Approximate values from a learned model for known or invented materials

Q: What does ML-r²SCAN+rVV10 give for strontium platinum antimonide (Sr2PtSb2) (#12)?
A: The density is 6.94 g cm⁻³.

Q: What does ML-r²SCAN + spin-orbit coupling give for CdAl2Si2O8 (P21/c)?
A: The spin-splitting coefficient αCB is 0.0000 eV Å.